formula  space group  case  functional  ionization potential [eV]
TlCuZn14S16  Cm  (010) surface  ML-r²SCAN+D4  5.5
BaLuAgSe$_3$(0 1 1) slab  Cmcm, No. 63  -  ML-r2SCAN  5.2
KSbO$_3$(4 1 0) slab  Pnma, No. 62  -  ML-r2SCAN  5.7
SrGeAs$_2$(1 3 $\bar{1}$) slab  C2/c, No. 15  -  ML-r²SCAN+rVV10  4.1